Machine-learning estimates, not calculations

At the ML-estimated r²SCAN+rVV10 level, a film of tetragonal CaHI(001) on cubic SrTiO3(110) shows a work per unit area to separate the interface into two free surfaces of 0.27 J/m².
According to ML-estimated r²SCAN+rVV10, a film of hexagonal Zr3Al3C5(0001) on orthorhombic LaRh(111) has a work per unit area to separate the interface into two free surfaces of 2.43 J/m².
According to ML-estimated r²SCAN+rVV10, Pm-3m YbPd(111) on P6/mmm NbB2(0001) has a work per unit area to separate the interface into two free surfaces of 3.74 J/m².
At the ML-estimated r²SCAN+rVV10 level, a film of hexagonal Nb2GaC(0001) on L21 Co2MnGe(111) shows a work per unit area to separate the interface into two free surfaces of 5.19 J/m².
According to ML-estimated r²SCAN+rVV10, a film of orthorhombic Si2N2O(100) on tetragonal Bi2O2Te(112) has a work per unit area to separate the interface into two free surfaces of 1.66 J/m².
At the ML-estimated r²SCAN+rVV10 level, a film of orthorhombic perovskite SrRuO3(010) on cubic PbTiO3(100) (remark: this method failed a lab check: work of separation) shows a work per unit area to separate the interface into two free surfaces of 2.9 J/m².
According to ML-estimated r²SCAN+rVV10, a film of tetragonal VNi3(101) on tetragonal Ta2Ni(110) has a work per unit area to separate the interface into two free surfaces of 5.54 J/m².
According to ML-estimated r²SCAN+rVV10, a film of tetragonal TaO2(110) on cubic SrZrO3(110) (remark: this method failed a lab check: work of separation) has a work per unit area to separate the interface into two free surfaces of 1.36 J/m².
According to ML-estimated r²SCAN+rVV10, a film of rhombohedral Sr2NBr(0001) on cubic ZnSe(110) has a work per unit area to separate the interface into two free surfaces of 0.38 J/m².
At the ML-estimated r²SCAN+rVV10 level, a film of tetragonal WSi2(001) on cubic TiN(100) shows a work per unit area to separate the interface into two free surfaces of 1.73 J/m².
At the ML-estimated r²SCAN+rVV10 level, a film of Pu2C3-type Y2C3(100) on matlockite-type PbBrF(001) (remark: this method failed a lab check: work of separation) shows a work per unit area to separate the interface into two free surfaces of 1.07 J/m².
At the ML-estimated r²SCAN+rVV10 level, a film of tetragonal Ba2Nb5O9(001) on cubic RuAl(100) shows a work per unit area to separate the interface into two free surfaces of 3.71 J/m².
According to ML-estimated r²SCAN+rVV10, a film of cubic Sr3SnO(100) on trigonal Ho2O2Se(01-11) (remark: this method failed a lab check: work of separation) has a work per unit area to separate the interface into two free surfaces of 1.44 J/m².
At the ML-estimated r²SCAN+rVV10 level, Sn(100) bonded to orthorhombic perovskite-type YAlO3(010) (remark: this method failed a lab check: a work of adhesion's change between two substrates) shows a reversible work per unit area to separate the interface into two free surfaces of 1.25 J/m².
According to ML-estimated r²SCAN+rVV10, a film of orthorhombic Cu3Sn(021) on tetragonal MoSi2(101) has a work per unit area to separate the interface into two free surfaces of 2.62 J/m².
According to ML-estimated r²SCAN+rVV10, a film of cubic Y2Ti2O7(110) on α-ZnAl2S4(110) has a work per unit area to separate the interface into two free surfaces of 0.78 J/m².